ML-r2SCAN+rVV10 gives (C<sub>6</sub>H<sub>16</sub>O<sub>2</sub>Cl<sub>2</sub>)(HI<sub>2</sub>O<sub>6</sub>)(IO<sub>3</sub>) (P2<sub>1</sub>) a shear modulus of 7 GPa. ML-r2SCAN+U predicts that MgNiTiO(PO<sub>4</sub>)<sub>2</sub> (Pnma) has a shear modulus of 62 GPa. ML-DFT-r2SCAN gives Zr<sub>2</sub>RuO<sub>6</sub> (Pmn2<sub>1</sub>) a shear modulus of 84 GPa. ML-r2SCAN+rVV10 gives LuGeSe3 (P-31m) a shear modulus of 18 GPa. ML-DFT-r2SCAN predicts that Pr<sub>5</sub>Hg<sub>3</sub> (I4/mmm) has a shear modulus of 19 GPa. ML-r2SCAN+rVV10 predicts that RbNa<sub>2</sub>Sc<sub>3</sub>O<sub>6</sub> (P6<sub>3</sub>/mmc) has a shear modulus of 69 GPa. ML-DFT-r2SCAN predicts that La3Ag2In2 (Cm) has a shear modulus of 18 GPa. ML-DFT-r2SCAN predicts that Cs2O6RuSb (P21/c, #14) has a shear modulus of 32 GPa. ML-DFT-r2SCAN predicts that LiGaTeS (Cc) has a shear modulus of 19 GPa. ML-DFT-r2SCAN gives Hf<sub>7</sub>Zr<sub>6</sub>Al<sub>5</sub>Co<sub>4</sub> (C2/m) a shear modulus of 62 GPa. ML-DFT-r2SCAN predicts that CaCuF<sub>6</sub> (P-1) has a shear modulus of 20 GPa. ML-DFT-PBEsol gives Rh<sub>2</sub>InAs (P2<sub>1</sub>/c) a shear modulus of 55 GPa.